ML-r²SCAN with hybrid band edges gives the amorphous Ti0.6Be0.4O1.6–gallium nitride interface (remark: a learned potential made the glass; this method failed a lab check) an electron barrier of 0.8 eV.
an ML model of a learned potential predicts that melt-quenched amorphous AlSiSrON (22.4 at.% Al, 13 at.% Si, 7.8 at.% Sr, 35.8 at.% O and 21 at.% N) has a density of 3.2 g/cm³.
ML-r²SCAN+rVV10 predicts that HfRu2Se6 (space group Pnnm) has a shear modulus of 55 GPa.
ML-r²SCAN+U gives the (111) surface plane of In2ScGaO6 (space group P2_1/c) an ionization potential of 6.8 eV.
ML-HSE06 predicts that the (110) surface plane of YMg2TaN4 (space group Pmn2_1) (from the bulk band edges) has an ionization potential of 4.4 eV.
ML-r²SCAN with HSE06 band edges predicts that the Va_Mg defect in Li4Sr2MgSi2N6 (space group C2/m) (growth conditions giving the lowest defect formation energy) (remark: further charges may be stable) has a formation energy with Fermi level in mid gap of 1.9 eV.
ML-r²SCAN+rVV10 predicts that the (20-1) surface plane of Sc5Se8 (space group C2/m) has a work function of 5.8 eV.
ML-r²SCAN with HSE06's shift gives amorphous Pd66Si34 oxynitride with 33% N (remark: a learned potential made the glass; this method failed a lab check) a predicted Tauc gap of 3.0 eV.
ML-HSE06 predicts that the (100) surface of Zr3MoH18Cl3F4 (space group P-1) (from the bulk band edges) has an ionization potential of 5.2 eV.
ML-r2SCAN predicts that the Va_Co (q = 0) defect in MnCoAs (space group F-43m) (under cobalt-rich conditions) has a formation energy of 0.2 eV.
ML-r2SCAN predicts that melt-quenched amorphous aluminum silicon oxide (Al0.5Si0.5O1.75) (remark: a learned potential made the glass) has a predicted gap with tail states of 4.6 eV.
ML-r2SCAN predicts that amorphous Si61Y29Al10 oxide (remark: a learned potential made the glass) has a predicted gap with tail states of 4.7 eV.
ML-r²SCAN+rVV10 gives the gold(111)–dimolybdenum boride (101) interface (remark: this method failed a lab check) a work of separation of 3.3 J/m².
ML-r²SCAN with HSE06 band edges gives YSe on α-Ga2O3(0001) (remark: this method failed a lab check) an electron barrier of 0.3 eV.
an ML model of the study of a defect (r²SCAN, against HSE06's band edges) predicts that the F_O defect in zirconium(IV) oxide (space group Pca2_1) (remark: further charges may be stable) has a defect's formation energy in mid-gap, under the growth that favours it of -1.6 eV.
ML-r2SCAN predicts that the (100) surface plane of Fe2NiAl4 (space group I4/mmm) has a work function of 4.5 eV.
ML-r2SCAN predicts that BaScIrIn (space group Amm2) has a shear modulus of 19 GPa.
ML-r²SCAN+rVV10 gives hexagonal AlTi4N3(0001)/cubic boron nitride (111)B (remark: this method failed a lab check) a work of separation of 4.8 J/m².
ML-HSE06 gives the Tm_Ca defect in Pb5CaO6 (space group C2/m) (remark: further charges may be stable; 4f levels left out) a transition level above valence band (+1/0) of 2.2 eV.
ML-r2SCAN gives the (11-20) surface of NiAuBi3 (space group P63mc) a surface energy of 0.5 J/m2.
ML-r2SCAN predicts that MgNb4O10 (space group P1) has a predicted band gap of 0.4 eV.
ML-r²SCAN+rVV10 predicts that the lead(001)–molybdenum monoboride (112) interface (remark: this method failed a lab check) has a work of separation of 1.6 J/m².
ML-r2SCAN gives CoCrNbO7 (space group P-1) an electronic permittivity by r2SCAN of 5.2.
ML-r2SCAN gives the (11-20) surface of Mg4Cd12Te15O (space group R3m) a surface energy of 0.3 J/m2.